Learned estimates of DFT results for possibly hypothetical materials.

## La3O6Y [R-3, No. 148], Cr_Y defect, growth conditions giving the lowest defect formation energy
ML-r2SCAN with HSE06 band edges results
remark: further charges may be stable
formation energy with the Fermi level at midgap: 0.9 eV

## CuAsO3 [R-3], S on As's site
an ML model of the study of a defect (r2SCAN, against HSE06's band edges) results
remark: further charges may be stable
defect formation energy at mid-gap under the most favorable growth conditions: 1.3 eV

## stannite Ag2CdS4Sn, Zn_Sn defect, growth conditions giving the lowest defect formation energy
ML-r2SCAN+rVV10 with HSE06 band edges results
remark: further charges may be stable
formation energy with the Fermi level at midgap: 1.6 eV

## C3Sc4 [I-43d, No. 220], Zr_Sc defect, growth conditions giving the lowest defect formation energy
ML-r2SCAN with HSE06 band edges results
remark: further charges may be stable
formation energy with the Fermi level at midgap: 0.9 eV